# Surrogate-model predictions (not calculations)

a-Zr0.62Si0.35Al0.03O1.985 was studied in ML-r2SCAN with HSE06's shift (remark: a learned potential made the glass; this method failed a lab check), where its estimated Tauc gap equals 5.39 eV.
Within ML-r2SCAN with HSE06's shift, a-Sn0.57Te0.22Si0.21O2 (remark: a learned potential made the glass; this method failed a lab check) is found to have an estimated Tauc gap of 3.16 eV.